Values estimated by a neural network for materials that may not exist

## orthorhombic Cs3TlAs2 (Ibam, orthorhombic), germanium-for-arsenic substitution (Ge_As)
ML-r2SCAN with HSE06 band edges results
remark: further charges may be stable
E(0/−) - E_VBM: 0.74 eV

## tetragonal SrWO4 (strontium tungstate) (P4/nbm, tetragonal), vacant oxygen site (Va_O)
ML-DD-RSH-CAM results
remark: further charges may be stable
E(0/−) - E_VBM: 6.54 eV

## triclinic CaGe2O5, aluminum-for-germanium substitution (Al_Ge)
ML-DFT-HSE06 results
remark: further charges may be stable
E(0/−) - E_VBM: 1.04 eV

## triclinic NaRa2Si3O8(OH) (P-1, triclinic), vacant hydrogen site (Va_H)
ML-DD-RSH-CAM results
remark: further charges may be stable
E(0/−) - E_VBM: 3.24 eV

## P2Te2S (C2/m), C on P's site
ML-r2SCAN+rVV10 with HSE06 band edges results
remark: further charges may be stable
E(0/−) - E_VBM: 0.11 eV

## Ag2GeS3 (Cmc21), Ga on Ge's site
ML-r2SCAN with HSE06 band edges results
remark: further charges may be stable
E(0/−) - E_VBM: 0.19 eV

## cubic Sr(NO3)2 (strontium nitrate) (Pa-3, cubic), lithium-for-strontium substitution (Li_Sr)
ML-r2SCAN with HSE06 band edges results
remark: further charges may be stable
E(0/−) - E_VBM: 2.16 eV

## cubic ordered In0.25Al0.75P (P-43m, cubic), germanium-for-indium substitution (Ge_In)
ML-DFT-HSE06 results
remark: further charges may be stable
E(0/−) - E_VBM: 2.37 eV

## P2O5 (P212121), Se on P's site
ML-r2SCAN with HSE06 band edges results
remark: further charges may be stable
E(0/−) - E_VBM: 3.84 eV

## MgS (R3m), Li on Mg's site
ML-r2SCAN with HSE06 band edges results
remark: further charges may be stable
E(0/−) - E_VBM: 1.38 eV

## orthorhombic Mg2SnGeN4 (Pmn2_1, orthorhombic), zinc-for-tin substitution (Zn_Sn)
ML-DFT-HSE06 results
remark: further charges may be stable
E(0/−) - E_VBM: 0.88 eV

## orthorhombic AgC3N4H2 (Pna2_1, orthorhombic), zirconium-for-hydrogen substitution (Zr_H)
ML-r2SCAN with HSE06 band edges results
remark: further charges may be stable
E(0/−) - E_VBM: 2.83 eV